# Output of a DFT surrogate for possibly hypothetical materials

According to ML-r2SCAN, Be1 Mg1 O1 Te1 (R-3m) has an electronic dielectric permittivity εel (r2SCAN meta-GGA) of 5.48.

At the ML-r2SCAN level, zinc orthogermanate (Zn2GeO4) (Pnma) shows an electronic dielectric permittivity εel (r2SCAN meta-GGA) of 3.31.

At the ML-r2SCAN level, caesium calcium hydride (CsCaH3) (Pm-3m) shows a high-frequency dielectric constant of 3.18.

At the ML-r2SCAN+U and HSE06 level, Fe3 Na3 O8 Ti1 (P2/m) shows a high-frequency dielectric constant of 4.17.